Estimated by a model fitted to DFT

At the ML-r²SCAN+rVV10 level, P63/mmc PtSb(10-10) on Pm-3m ZrRu(111) shows a work per unit area to separate the interface into two free surfaces of 3.3 J m⁻².
At the ML-r²SCAN+rVV10 level, Pm-3m ZrRh3(100) on Fddd RuGa2(001) (remark: this method failed a lab check: work of separation) shows a work per unit area to separate the interface into two free surfaces of 4.1 J m⁻².
At the ML-r²SCAN+rVV10 level, P4/nmm CaHBr(001) on Fm-3m Xe(111) shows a work per unit area to separate the interface into two free surfaces of 0.16 J m⁻².
According to ML-r²SCAN+rVV10, F-43m LiAlSi(100) on Pmmm KAuO2(010) has a work per unit area to separate the interface into two free surfaces of 1.38 J m⁻².
According to ML-r²SCAN+rVV10, the Nb (110)–Ti-terminated Ti$_3$SiC$_2$ (0001) interface (remark: this method has passed no lab check, and failed one on pairs that react) has a reversible work per unit area to separate the interface into two free surfaces of 4.44 J m⁻².
At the ML-r²SCAN+rVV10 level, MAX-phase Zr$_2$InN (0001) grown on rhombohedral RbYS$_2$ (10$\bar{1}$4) (remark: this method failed a lab check: work of separation) shows a work per unit area to separate the interface into two free surfaces of 1.22 J m⁻².
At the ML-r²SCAN+rVV10 level, Heusler Co$_2$FeGa (111) grown on orthorhombic Pt$_2$Ge$_3$ (100) shows a work per unit area to separate the interface into two free surfaces of 3.8 J m⁻².
According to ML-r²SCAN+rVV10, hexagonal V$_2$AlC (10$\bar{1}$0) grown on cubic CdTe (110) (remark: this method failed a lab check: work of separation) has a work per unit area to separate the interface into two free surfaces of 0.68 J m⁻².
According to ML-r²SCAN+rVV10, tetragonal TiAl (101) grown on fcc Pd (111) has a work per unit area to separate the interface into two free surfaces of 5.36 J m⁻².
At the ML-r²SCAN+rVV10 level, tetragonal W$_2$B (001) grown on Cu3Au-type PaIr$_3$ (100) shows a work per unit area to separate the interface into two free surfaces of 6.82 J m⁻².
At the ML-r²SCAN+rVV10 level, tetragonal Ta$_2$Ni (211) grown on rock-salt LiF (100) (remark: this method failed a lab check: work of separation) shows a work per unit area to separate the interface into two free surfaces of 0.67 J m⁻².
According to ML-r²SCAN+rVV10, rhombohedral PtTe (0001) grown on hexagonal Be (0001) has a work per unit area to separate the interface into two free surfaces of 0.66 J m⁻².
At the ML-r²SCAN+rVV10 level, bcc Ta (100) grown on cubic Ge (100) (remark: this method failed a lab check: work of separation) shows a work per unit area to separate the interface into two free surfaces of 3.38 J m⁻².
According to ML-r²SCAN+rVV10, tetragonal Nb$_3$B$_2$ (100) grown on fcc Au (111) has a work per unit area to separate the interface into two free surfaces of 3.3 J m⁻².
At the ML-r²SCAN+rVV10 level, Fm-3m Pt(111) on I4/mcm Mo5Si3(100) shows a work per unit area to separate the interface into two free surfaces of 4.91 J m⁻².
According to ML-r²SCAN+rVV10, Pm-3m TmIn3(110) on P21/c LaTaO4(100) (remark: this method failed a lab check: work of separation) has a work per unit area to separate the interface into two free surfaces of 1.05 J m⁻².